Surrogate-model predictions

formula & space group & system & theory & remark & result \\
\hline
wurtzite aluminum nitride & P6$_{3}$mc, no. 186 & vanadium at an interstitial site adjacent to chlorine at an interstitial site & ML-predicted hybrid DFT (HSE06) & shallow levels aren't counted & trap level E$_{t}$ − E$_{v}$ (+/0) 3.37 eV \\
monoclinic hafnium dioxide & - & nitrogen at an interstitial site adjacent to selenium replacing oxygen (N$_{\mathrm{i}}$–Se$_{\mathrm{O}}$) & surrogate hybrid DFT (HSE06) & shallow levels aren't counted & trap level E$_{t}$ − E$_{v}$ (−/3−) 3.71 eV \\
sapphire (aluminium oxide) & - & zinc replacing aluminum adjacent to sulfur replacing oxygen (ZnAl–SO) & surrogate hybrid DFT (HSE06) & shallow levels aren't counted & trap level E$_{t}$ − E$_{v}$ (5+/3+) 0.23 eV \\
ZB gallium(III) arsenide & - & selenium replacing arsenic adjacent to niobium replacing gallium (SeAs–NbGa) & surrogate hybrid DFT (HSE06) & shallow levels aren't counted & trap level E$_{t}$ − E$_{v}$ (2+/+) 0.16 eV \\
carbon & Fd$\bar{3}$m, no. 227 & scandium substitutional adjacent to a germanium substitutional (ScC–GeC) & ML-predicted hybrid DFT (HSE06) & shallow levels aren't counted & trap level E$_{t}$ − E$_{v}$ (0/−) 3.52 eV \\
α-quartz SiO2 & P3221 & Sb on Si's site next to interstitial Cr & ML-hybrid DFT (HSE06) & shallow levels aren't counted & trap level E$_{t}$ − E$_{v}$ (3+/2+) 1.3 eV \\
4H-silicon carbide & P6$_{3}$mc, no. 186 & tin replacing silicon adjacent to chlorine replacing carbon (SnSi–ClC) & surrogate hybrid DFT (HSE06) & shallow levels aren't counted & trap level E$_{t}$ − E$_{v}$ (3+/2+) 1.63 eV \\
diamond cubic Si & Fd-3m & Nb on Si's site next to Sn on Si's site & ML-hybrid DFT (HSE06) & shallow levels aren't counted & trap level E$_{t}$ − E$_{v}$ (+/0) 1.04 eV \\
c-indium sesquioxide & - & phosphorus replacing oxygen adjacent to calcium replacing indium (PO–CaIn) & ML-hybrid DFT (HSE06) & shallow levels aren't counted & trap level E$_{t}$ − E$_{v}$ (4+/2+) 1.79 eV \\
m-zirconium oxide & - & chromium at an interstitial site adjacent to chlorine replacing oxygen (Cr$_{\mathrm{i}}$–Cl$_{\mathrm{O}}$) & ML-predicted hybrid DFT (HSE06) & shallow levels aren't counted & trap level E$_{t}$ − E$_{v}$ (0/−) 4.77 eV \\
ZrSiO4 & I41/amd & Sn on Si's site next to a vacancy of Zr & surrogate hybrid DFT (HSE06) & shallow levels aren't counted & trap level E$_{t}$ − E$_{v}$ (0/2−) 1.74 eV \\
ordered Hf$_{0.5}$Zr$_{0.5}$O$_{2}$ & Pc, no. 7 & vacant hafnium site adjacent to silver replacing hafnium (VHf–AgHf), long-range-ordered alloy & ML-estimated hybrid DFT (HSE06) & shallow levels aren't counted & trap level E$_{t}$ − E$_{v}$ (0/−) 0.86 eV \\
zircon-type hafnium orthosilicate & - & tin replacing silicon adjacent to aluminum replacing silicon (SnSi–AlSi) & estimated hybrid DFT (HSE06) & shallow levels aren't counted & trap level E$_{t}$ − E$_{v}$ (2+/+) 0.03 eV \\
cubic Sc2O3 & - & Mn on Sc's site next to Na on Sc's site & ML-hybrid DFT (HSE06) & shallow levels aren't counted & trap level E$_{t}$ − E$_{v}$ (2−/3−) 3.58 eV \\
zinc-blende indium(III) phosphide & F$\bar{4}$3m, no. 216 & cadmium replacing indium adjacent to silver replacing indium (CdIn–AgIn) & estimated hybrid DFT (HSE06) & shallow levels aren't counted & trap level E$_{t}$ − E$_{v}$ (2−/3−) 0.97 eV \\
cubic yttrium(III) oxide & Ia$\bar{3}$, no. 206 & nitrogen at an interstitial site adjacent to iodine replacing oxygen (N$_{\mathrm{i}}$–I$_{\mathrm{O}}$) & ML-estimated hybrid DFT (HSE06) & shallow levels aren't counted & trap level E$_{t}$ − E$_{v}$ (2−/4−) 5.65 eV \\